Neural-network predictions for real and hypothetical materials (not simulated directly)

the (100) Mg6SnO8 surface [Fm-3m, #225] was studied in ML-DFT (r2SCAN), where its γ_surf equals 1.0 J/m^2.